This document contains no calculations or measurements, only machine-learned estimates of what each named method would give. Some random noise has been added.

Going by estimated r2SCAN, the relaxed separation energy per unit area for Sb(0001) in contact with CuAl2-type Ta2Si(101) across an interface containing S at an areal density of 13.3 nm^-2 (remark: not checked against measurements) should be 0.21 J/m2.
The value we adopt for the estimated HSE06 association energy for neutral defects (positive if bound) of a missing O atom neighboring a Ge-for-Sn substitution in tetragonal SnO is 0.6 eV.
The estimated r2SCAN prediction for the interfacial dopant segregation energy of Zn occupying one Si site at the buried interface of Na-covered SiGe(110) (remark: an idealized interface) is -1.2 eV.
Next is the Br–Ag complex (Br_O–Ag_i) in hexagonal La2O3 (#164), where estimated HSE06 puts the E_bind (positive means attraction) for neutral pair from neutral constituents at 0.1 eV.
The entry for Ti-ended tetragonal perovskite-type PbTiO3(100) coated with Mo(110), with 10.7 atoms/nm² of Al at the boundary (remark: not checked against measurements) records the estimated r2SCAN relaxed separation work as 1.3 J/m2.
What does estimated HSE06 give for the binding energy E_b (energy cost of separating the pair) for neutral pair from neutral constituents of Pd on Ge's site next to interstitial S in zinc-blende SiGe (F-43m, an ordered alloy)? 1.4 eV.
With estimated HSE06, the interstitial trapping energy (energy before capture minus energy after, neutral charge states throughout) for the Co_i defect trapped by a cluster of one N substituted next to a vacancy in Si is 3.5 eV.
The segregation energy per dopant atom that estimated r2SCAN assigns to N on a host lattice site at the HfRh (relaxed from COD 1522742)/Si(111) interface (remark: an idealized interface) is -2.1 eV.
Within estimated r²SCAN+rVV10, the work of separation (relaxed separated slabs minus the joined interface, per unit area, with the impurity on its preferred side) for a layer of Ag(111) on a substrate of W5Si3-type Mo5Si3(101) with 9.6e14 atoms/cm² of B sandwiched between them (remark: this method has passed no lab check, and failed one on pairs that react) comes to 2.22 J/m2.
For reference, the estimated r²SCAN+rVV10 separation energy per unit area (after relaxation, impurity kept on the side that minimizes the energy) for the Pt(111)/Al2O3(0001) (corundum type) interface with a sheet density of 3.8e14 N atoms per cm² (remark: this method failed a lab check: a work of adhesion's change between two substrates) is 1.0 J/m2.
The estimated r²SCAN+rVV10 functional places the relaxed separation work for In(101) in contact with rock salt-type LiF(110) across an interface containing 9.7 atoms of Mn per square nanometre (remark: this method failed a lab check: a work of adhesion's change between two substrates) at about 0.4 J/m2.
For substitutional fluorine complexed with substitutional beryllium (FGe–BeGe) in α-germanium, the Eb (neutral pair from neutral constituents, positive if bound) at the estimated HSE06 level of theory is 1.5 eV.
Estimated HSE06 predicts the binding energy of the complex for neutral defects (energy cost of separating the pair) for a nearest-neighbor Mo_{i}–B_{i} pair in Ge to be 2.1 eV.
Applied to a Pd atom occupying a Si lattice site paired with a Pd atom occupying a Si lattice site in zincblende Si0.5Ge0.5 (F-43m, ordered alloy), estimated HSE06 gives the binding energy for neutral pair from neutral constituents (positive if bound) as 0.7 eV.
Going by estimated HSE06, the binding energy (positive if they attract) (between neutral defects) for Nb(Cu)-Au(i) in copper oxide Cu2O (No. 224) should be 2.9 eV.
Applied to the Se4V cluster in diamond cubic Si (Fd-3m) after capturing interstitial Cr (remark: all defects neutral), estimated HSE06 gives the binding energy of the added interstitial as -0.15 eV.
The estimated HSE06 functional places the complex binding energy (neutral defects, energy released on pairing) for the Pd-La pair (Pd_i–La_Y) in C-type yttrium(III) oxide at 1.09 eV.
